Values estimated by a neural network (not simulated directly)

1. Mn3InI8 (Pmna): ML-r2SCAN+U+rVV10 effective mass of electrons 1.03 m_0
2. C16H11FO (P-1, No. 2): ML-r2SCAN+rVV10 effective mass of electrons 6.1 m_0
3. N2 Sr1 Zr1 (I-42d, No. 122): ML-r2SCAN meta-GGA effective mass of electrons 0.59 m_0
4. K2 Mg2 S1 Te2 (C2/m, No. 12): ML-r2SCAN+rVV10 effective mass of electrons 0.31 m_0